Machine-learning estimates, not calculations

According to ML-r²SCAN+rVV10, Cc Cu2SnS3(010) on P-6m2 GaSe(0001) has a work of separation (WoS) of 0.24 J/m^2.

At the ML-r²SCAN+rVV10 level, rhombohedral KLaTe2(10-14)/tetragonal CaO2(001) shows a work of separation (WoS) of 0.51 J/m^2.